Learned estimates of DFT results for known or invented materials

We ran ML-r2SCAN+U on CeNd3Cd4Ni4O24 (C2/c) and found that its m_e* is 8.1 mₑ.
We ran ML-r2SCAN+rVV10 on LiTlI3 (P21/m) and found that its m_e* is 1.02 mₑ.